Ba₃SrAlIn₂As₅ in C2/m / ML-r2SCAN and r2SCAN+rVV10 / ionic dielectric constant: 8.5
LiAlP₂Se₆ in R3 / ML-r2SCAN and r2SCAN+rVV10 / ionic dielectric constant: 3.06
ordered Hg₀.₅Mg₀.₅S in R3m / ML-r2SCAN and r2SCAN+rVV10 / ionic dielectric constant: 5.5
LiB(SO₄)₂ in C2/m / ML-r2SCAN meta-GGA / ionic dielectric constant: 3.31
FeScNiF₆ in P312 / ML-r2SCAN+U and HSE06 / ionic dielectric constant: 4.9
Sr(O₂)F₃ in P-1 / ML-r2SCAN+rVV10 and HSE06 / ionic dielectric constant: 4.7
Mg₂ZnWN₄ in Pmn2₁ / ML-r2SCAN meta-GGA / ionic dielectric constant: 4.7
Sr5(GaO3)3I in C2221 / ML-r2SCAN meta-GGA / ionic dielectric constant: 11.1
Na₂VO₃ in P-3m1 / ML-PBEsol+U / ionic dielectric constant: 10.4
ZnAgAsO₄ in Cmcm / ML-r2SCAN meta-GGA / ionic dielectric constant: 8.2
pyrochlore Sm₂Ge₂O₇ / ML-r2SCAN and HSE06 / ionic dielectric constant: 13.2
CaSr5O6 in C2/m / ML-r2SCAN meta-GGA / ionic dielectric constant: 15.1
CsPrFe₃Cu₅B₄O₁₅ in Cc / ML-r2SCAN+U and HSE06 / ionic dielectric constant: 6.6
RbZr₂(AsO₄)₃ in R-3c / ML-r2SCAN meta-GGA / ionic dielectric constant: 7.8
Ba₅(BO₃)₃F in C222₁ / ML-r2SCAN meta-GGA / ionic dielectric constant: 9.8
Mg3CuGe2Cl12F4 in C2/m / ML-r2SCAN and HSE06 / ionic dielectric constant: 2.50
NbMoO₄ in Pbcn / ML-r2SCAN+U and HSE06 / ionic dielectric constant: 27.1
OsSeS in P2₁3 / ML-r2SCAN meta-GGA / ionic dielectric constant: 2.92
NiLaO4 in I4122 / ML-r2SCAN+U and HSE06 / ionic dielectric constant: 9.1
KIrSeS in P-3m1 / ML-r2SCAN meta-GGA / ionic dielectric constant: 1.78
CrOI in Pmmn / ML-r2SCAN+U+rVV10 and HSE06 / ionic dielectric constant: 2.79
Cs₂PtTeO₆ in P-3m1 / ML-r2SCAN meta-GGA / ionic dielectric constant: 4.38
double perovskite Ba₂NiWO₆ / ML-PBEsol+U / ionic dielectric constant: 15.9
Li₂BeSnSe₄ in I-4 / ML-r2SCAN and r2SCAN+rVV10 / ionic dielectric constant: 2.55